Estimated by a model fitted to DFT

estimated r2SCAN+rVV10 predicts that Ir(111) on HfGeO₄(001) (remark: this method failed a lab check: a work of adhesion's change between two substrates) has a work of separation of 1.08 J/m². estimated r2SCAN+rVV10 gives a bcc Ra(110)/tetragonal LaOF(101) stack (remark: this method failed a lab check: work of separation) a work of separation of 0.55 J/m². estimated r2SCAN+rVV10 gives P63/mmc Nd(0001) on P-3m1 Ta2C(01-11) a work of separation of 2.74 J/m². estimated r2SCAN+rVV10 gives a rutile IrO₂(100)/rhombohedral TiNb₃O₆(101̄1) stack (remark: this method failed a lab check: work of separation) a work of separation of 1.92 J/m². estimated r2SCAN+rVV10 predicts that a hexagonal YB₂(101̄0)/cubic MgAu(110) stack has a work of separation of 3.06 J/m². estimated r2SCAN+rVV10 predicts that P21/c NdSe2(100) on Fd-3m CoAl2O4(100) has a work of separation of 1.57 J/m². estimated r2SCAN+rVV10 gives P4/mmm FePt(101) on P21/m MoTe2(001) a work of separation of 1.21 J/m². estimated r2SCAN+rVV10 gives a marcasite-type OsSb₂(101)/tetragonal MnF₂(110) stack a work of separation of 0.73 J/m². estimated r2SCAN+rVV10 predicts that I4/mcm Ir3Si(001) on Pbam Ti9Se2(100) has a work of separation of 5.99 J/m². estimated r2SCAN+rVV10 gives I4/mcm Pt3Ge(112) on I-4 Cu2ZnSnSe4(100) (remark: this method failed a lab check: work of separation) a work of separation of 1.67 J/m². estimated r2SCAN+rVV10 gives a monoclinic CoGe(001)/cubic CoSi(110) stack a work of separation of 3.36 J/m². estimated r2SCAN+rVV10 predicts that an anti-ThCr2Si2-type Gd₂BiO₂(001)/cubic CoSi₂(111) stack has a work of separation of 2.5 J/m².